Estimates for ideal, clean interfaces

YbSi2(10-11) [P6/mmm]/KCuO2(110) [Cmcm] stack by estimated r2SCAN+rVV10 (remark: this method failed a lab check: work of separation) -> work per unit area to separate the interface into two free surfaces 0.88 J m-2
WB(001) [I4_1/amd]/ThN(111) [Fm-3m] stack by estimated r2SCAN+rVV10 -> work per unit area to separate the interface into two free surfaces 4.02 J m-2
PdCoO2(01-12) [R-3m]/CuInTe2(110) [I-42d] stack by estimated r2SCAN+rVV10 (remark: this method failed a lab check: work of separation) -> work per unit area to separate the interface into two free surfaces 1 J m-2
CuSe2(101) [Pnnm]/PbS(100) [Fm-3m] stack by estimated r2SCAN+rVV10 (remark: this method failed a lab check: work of separation) -> work per unit area to separate the interface into two free surfaces 0.49 J m-2
YFeO3(110) [Pnma]/Sr2Si(100) [Pnma] stack by estimated r2SCAN+rVV10 -> work per unit area to separate the interface into two free surfaces 2.31 J m-2
Pt5Se4(001) [P2_1/c]/Ti3AlC(110) [Pm-3m] stack by estimated r2SCAN+rVV10 -> work per unit area to separate the interface into two free surfaces 3.81 J m-2
NbGa3(101) [I4/mmm]/CaSc2O4(100) [Pnma] stack by estimated r2SCAN+rVV10 (remark: this method failed a lab check: work of separation) -> work per unit area to separate the interface into two free surfaces 0.91 J m-2
HoRh(110) [Pm-3m]/KInTe2(211) [I4/mcm] stack by estimated r2SCAN+rVV10 (remark: this method failed a lab check: work of separation) -> work per unit area to separate the interface into two free surfaces 1.42 J m-2
I4/m Ta4N5(001) on P63/mmc TiSe(10-10) by estimated r2SCAN+rVV10 -> work per unit area to separate the interface into two free surfaces 1.14 J m-2
Th(110) [Fm-3m]/Sr2SnS4(100) [Ama2] stack by estimated r2SCAN+rVV10 (remark: this method failed a lab check: work of separation) -> work per unit area to separate the interface into two free surfaces 2.07 J m-2
MgB4(001) [Pnma]/ThCl4(101) [I4_1/amd] stack by estimated r2SCAN+rVV10 -> work per unit area to separate the interface into two free surfaces 0.75 J m-2
I4/mcm Mo5Ge3(100) on Pnma NiSi(001) by estimated r2SCAN+rVV10 -> work per unit area to separate the interface into two free surfaces 2.95 J m-2
P63/mmc Ru(10-10) on P4/mmm Ba2Nb5O9(001) by estimated r2SCAN+rVV10 -> work per unit area to separate the interface into two free surfaces 2.65 J m-2
Lu(0001) [P6_3/mmc]/Fe3O4(110) [Fd-3m] stack by estimated r2SCAN+rVV10 -> work per unit area to separate the interface into two free surfaces 3.81 J m-2
Sr3SnO(100) [Pm-3m]/InS(100) [Pnnm] stack by estimated r2SCAN+rVV10 (remark: this method failed a lab check: work of separation) -> work per unit area to separate the interface into two free surfaces 1.51 J m-2
NiCl2(0001) [R-3m]/InSb(111)A [F-43m] stack by estimated r2SCAN+rVV10 -> work per unit area to separate the interface into two free surfaces 0.28 J m-2